Estimates from a network trained on simulations for possibly hypothetical materials (not calculations).

Y4Ta3W (P4/mmm) by ML-r²SCAN -> Fermi velocity vF (rms) 3.4 ×10⁵ m/s
Al4Cu2Zr3 (#12) by ML-r²SCAN -> Fermi velocity vF (rms) 4.0 ×10⁵ m/s
SnCuCo2Ge (#51) by ML-r²SCAN -> Fermi velocity vF (rms) 4.3 ×10⁵ m/s
Nb5MnMg2 (I4/mmm) by ML-r²SCAN -> Fermi velocity vF (rms) 3.7 ×10⁵ m/s
AuFe2V3 (#123) by ML-r²SCAN -> Fermi velocity vF (rms) 3.1 ×10⁵ m/s
Zn2AgZr (#59) by ML-r²SCAN -> Fermi velocity vF (rms) 4.8 ×10⁵ m/s
Lu6Tl3Ni2B3Rh16 (#1) by ML-r²SCAN -> Fermi velocity vF (rms) 2.9 ×10⁵ m/s
Sr2BaN4Ga3 (#63) by ML-r²SCAN -> Fermi velocity vF (rms) 4.9 ×10⁵ m/s
Ga3Pd4AlBa2 (#115) by ML-r²SCAN -> Fermi velocity vF (rms) 5.3 ×10⁵ m/s
AlAgMgGa (P321) by ML-r²SCAN -> Fermi velocity vF (rms) 9 ×10⁵ m/s
Pd2Cu5Ga2VSr12 (#25) by ML-r²SCAN -> Fermi velocity vF (rms) 2.4 ×10⁵ m/s
Al3CTi8 (#156) by ML-r²SCAN -> Fermi velocity vF (rms) 1.6 ×10⁵ m/s